Learned estimates of DFT results for real and hypothetical materials.

| crystal | functional | remark | conduction offset (film less substrate) [eV] |
|---|---|---|---|
| orthorhombic RuSb₂ (110) with a cubic antiperovskite Ca₃PN (110) overlayer | ML-r2SCAN+rVV10 with HSE06 band edges | - | 1.45 |
| Pnma YCuS2(100) on P4/nmm LaCuOSe(100) | ML-r2SCAN+rVV10 with HSE06 band edges | - | -0.72 |
| rhombohedral B (101̄1) with a trigonal La₂O₃ (0001) overlayer | ML-r2SCAN+rVV10 with HSE06 band edges | - | -0.06 |
| scheelite-type ZrGeO₄ (112) with a TiO₂ (110) [P4₂/mnm] overlayer | ML-r2SCAN+rVV10 with HSE06 band edges | - | -1.95 |
| monoclinic ZrSe₃ (001) with a trigonal MgI₂ (0001) overlayer | ML-r2SCAN+rVV10 with HSE06 band edges | - | 2.32 |
| HfO₂ (001) [Pbca] with a rhombohedral RbTmS₂ (101̄1) overlayer | ML-r2SCAN+rVV10 with HSE06 band edges | 4f levels left out | -0.27 |
| γ-Bi₂MoO₆ (110) with a monoclinic Ta₂O₅ (100) overlayer | ML-r2SCAN+rVV10 with HSE06 band edges | - | 0.98 |
| cubic CdTe (110) with a trigonal GeO₂ (101̄0) overlayer | ML-r2SCAN+rVV10 with HSE06 band edges | - | 1.09 |
| TiO₂ (100) [P4₂/mnm] with a tetragonal Ca₄Sb₂O (001) overlayer | ML-r2SCAN+rVV10 with HSE06 band edges | - | 1.18 |
| tetragonal BaWO₄ (001) with a zinc-blende BeTe (100) overlayer | ML-r2SCAN+rVV10 with HSE06 band edges | - | 0.77 |
| cubic InP (100) with a rhombohedral Sr₂NBr (101̄4) overlayer, coincidence cell 4 | ML-r2SCAN+rVV10 with HSE06 band edges | - | 1.12 |
| olivine-type Ca₂GeO₄ (101) with a cubic KCl (100) overlayer | ML-r2SCAN+rVV10 with HSE06 band edges | - | 0.40 |
| Pnnm CaCl2(010) on Cmc21 BaZnF4(010) | ML-r2SCAN+rVV10 with HSE06 band edges | - | 1.68 |
| trigonal SiO₂ (101̄0) with a wurtz-stannite AgCd₂GaS₄ (010) overlayer | ML-r2SCAN+rVV10 with HSE06 band edges | - | -2.85 |
| zircon-type ZrSiO₄ (110) with a trigonal Nd₂O₂Se (011̄1) overlayer, coincidence cell 2 | ML-r2SCAN+rVV10 with HSE06 band edges | 4f levels left out | -0.42 |
| cubic C (100) with a scheelite-type HfGeO₄ (001) overlayer | ML-r2SCAN+rVV10 with HSE06 band edges | - | -2.16 |
| orthorhombic GeS (001) with a cuprite Cu₂O (111) overlayer | ML-r2SCAN+rVV10 with HSE06 band edges | - | 0.15 |
| tetragonal AgYTe₂ (101) with a cubic Rb₂SnCl₆ (100) overlayer | ML-r2SCAN+rVV10 with HSE06 band edges | - | -0.22 |
| tetragonal Rb₂CaH₄ (001) with a tetragonal SnF₄ (001) overlayer | ML-r2SCAN+rVV10 with HSE06 band edges | - | -3.82 |
| half-Heusler YPtSb (110) with a cubic InP (110) overlayer | ML-r2SCAN+rVV10 with HSE06 band edges | - | -0.54 |
| cubic GaAs (110) with a rhombohedral ZnPdF₆ (0001) overlayer | ML-r2SCAN+rVV10 with HSE06 band edges | - | -0.62 |
| orthorhombic ZnSiN₂ (100) with a rhombohedral ScAlCO (011̄2) overlayer | ML-r2SCAN+rVV10 with HSE06 band edges | - | -1.27 |
| orthorhombic GeSe (100) with a trigonal SrMg₂As₂ (0001) overlayer, coincidence cell 2 | ML-r2SCAN+rVV10 with HSE06 band edges | - | 0.61 |
| defect chalcopyrite ZnAl₂Se₄ (100) with a tetragonal BaWO₄ (001) overlayer | ML-r2SCAN+rVV10 with HSE06 band edges | - | 1.89 |